| crystal | symmetry | method | electron mass (along c) [m_e] |
|---|---|---|---|
| LuPO4 | I41/amd | ML-r2SCAN meta-GGA | 0.51 |
| F<sub>8</sub>PdZr | P2<sub>1</sub>/c | ML-r2SCAN+rVV10 | 2.9 |
| K4Ce3TiSe5S9 | P21/c | ML-r2SCAN+rVV10 | 33 |
| ordered Cd<sub>0.75</sub>Zn<sub>0.25</sub>Te | Pmm2 | ML-r2SCAN+rVV10 | 0.107 |
| CaO<sub>6</sub>V<sub>3</sub> | P2<sub>1</sub>/c | ML-r2SCAN+U | 5.7 |
| CaF<sub>6</sub>Mn | R-3m | ML-r2SCAN+U | 3.7 |
| Cs<sub>2</sub>H<sub>5</sub>HgK | I4/mcm | ML-r2SCAN meta-GGA | 0.58 |
| FeNbO<sub>6</sub>W | P4<sub>2</sub>nm | ML-r2SCAN+U | 3.6 |
| F<sub>22</sub>IrK<sub>6</sub>MnMo<sub>2</sub> | Cc | ML-r2SCAN+U | 23.6 |
| Cd<sub>3</sub>Cl<sub>6</sub>F<sub>2</sub>Mn | R-3m | ML-r2SCAN+U+rVV10 | 0.40 |
| Rb6Ni5F16 | C2 | ML-r2SCAN+U | 17.2 |
| AsGdSe<sub>3</sub> | Pnma | ML-r2SCAN+rVV10 | 1.29 |
| Cs2SnSiTe4 | I-42m | ML-r2SCAN+rVV10 | 0.46 |
| O<sub>6</sub>Sb<sub>2</sub>Te | P2<sub>1</sub>2<sub>1</sub>2 | ML-r2SCAN+rVV10 | 1.78 |
| Bi<sub>4</sub>Cd<sub>6</sub>Mg<sub>2</sub>S<sub>13</sub>Se | Pmn2<sub>1</sub> | ML-r2SCAN+rVV10 | 0.67 |
| RbTaTe<sub>4</sub>Tl<sub>2</sub> | I-42m | ML-r2SCAN+rVV10 | 1.38 |
| C<sub>12</sub>H<sub>20</sub>S<sub>6</sub> | I4<sub>1</sub>/a | ML-r2SCAN+rVV10 | 2.78 |
| Li2PdCl6 | I4/mmm | ML-r2SCAN+rVV10 | 1.04 |
| Br<sub>6</sub>RbSbTl<sub>2</sub> | R3 | ML-r2SCAN+rVV10 | 1.20 |
| ZnCa7Mn6Cr2O23 | P1 | ML-r2SCAN+U | 1.48 |
| TiBr2 | P63/mmc | ML-r2SCAN meta-GGA | 8.6 |
| KRhS2 | P-3m1 | ML-r2SCAN meta-GGA | 0.84 |
| MnNi<sub>2</sub>O<sub>24</sub>P<sub>6</sub>Ti<sub>3</sub> | R3 | ML-r2SCAN+U | 26.8 |
| CaSbO3 | R3 | ML-r2SCAN meta-GGA | 2.10 |
| ClF<sub>2</sub>Rh | R-3m | ML-r2SCAN+rVV10 | 3.0 |
| Rb2SrUS4 | P2/m | ML-r2SCAN+rVV10 | 3.6 |
| CaGa<sub>2</sub>Se<sub>4</sub> | C2/m | ML-r2SCAN+rVV10 | 0.33 |
| BaO<sub>6</sub>RuSb | P312 | ML-r2SCAN meta-GGA | 9.2 |
| Se<sub>5</sub>Y<sub>2</sub>Zn<sub>2</sub> | C222<sub>1</sub> | ML-r2SCAN+rVV10 | 0.78 |
| K2MgPo2 | Ibam | ML-r2SCAN+rVV10 | 0.206 |
| SrMg7Mn6Cr2O23 | P1 | ML-r2SCAN+U | 3.1 |
| Cs4BaBr6O18 | P31c | ML-r2SCAN meta-GGA | 2.9 |